Machine-learning estimates, not calculations

According to ML-HSE06, the Sc_Al substitutional defect paired with a single Sc atom replacing Al at nearest-neighbour distance in α-Al2O3 has a binding energy (positive if they attract) (Fermi level at the conduction band's bottom) of 0.86 eV.
At the ML-estimated HSE06 level, molybdenum migration by the interstitial mechanism in ZnS [F-43m] (zinc-blende, charge +4) shows a kinetic barrier to long-range diffusion of 1.61 eV.